{"formula": "C11H10ClCuP3O2", "sg": "P-1", "xc": "ML-HSE06 hybrid DFT", "estimated energy band gap [eV]": 3.05}
{"formula": "Mo3Pd deposited on a-ZrO2", "xc": "ML-r2SCAN meta-GGA", "remark": "a learned potential made the glass", "work of separation with slabs frozen at the interface geometry [J m⁻²]": 2.38}
{"formula": "Pm-3m SmRh (110)/Fm-3m CaSe (100)", "xc": "ML-r2SCAN+rVV10 with HSE06 band edges", "remark": "this method failed a lab check; 4f levels left out", "Φ_Bn [eV]": 0.47}
{"formula": "Fm-3m Cu(110) on Fm-3m SnTe(100), fit 2", "xc": "ML-r2SCAN+rVV10 with HSE06 band edges", "remark": "this method failed a lab check", "Φ_Bn [eV]": 0.27}
{"formula": "HfZr2Be6Si3N12", "sg": "Pm", "xc": "ML-r2SCAN meta-GGA", "average LTC at room temperature excluding isotope scattering, from r2SCAN Boltzmann transport calculations [W m⁻¹ K⁻¹]": 13.6}
{"formula": "platinum containing dissolved strontium at 450 kelvin", "xc": "ML-r2SCAN meta-GGA", "free energy of grain boundary segregation [eV]": -1.55}
{"formula": "V (110) bonded to MoSi2 (001) (molybdenum disilicide structure)", "xc": "ML-r2SCAN+rVV10", "remark": "this method failed a lab check", "ideal work of separation [J m⁻²]": 4.85}
{"formula": "amorphous Al62B38 oxynitride with 9% N", "xc": "ML-r2SCAN+rVV10", "remark": "a learned potential made the glass", "Young's modulus of elasticity [GPa]": 121}